Surrogate-model predictions

Q: What does ML-predicted r²SCAN+rVV10 give for Fd-3m Si(111) on Fm-3m LiH(100)?
A: The work of separation is 0.9 J m-2.

Task: estimate the ML-predicted r²SCAN+rVV10 result for MgAu(110) on YIr2(110).
Answer: work of separation 2.8 J m-2

Q: What does ML-predicted r²SCAN+rVV10 give for TaMoN(001) on IrO2(100)?
A: The work of separation is 3.1 J m-2.

Task: estimate the ML-predicted r²SCAN+rVV10 result for Pb(001) on CoSi2(110) (fluorite structure) (remark: this method has passed no lab check, and failed one on pairs that react).
Answer: work of separation 1.5 J m-2